* Mg3AgHf3Ge2 [P-62m]: ML-DFT (r2SCAN) Poisson's ratio 0.261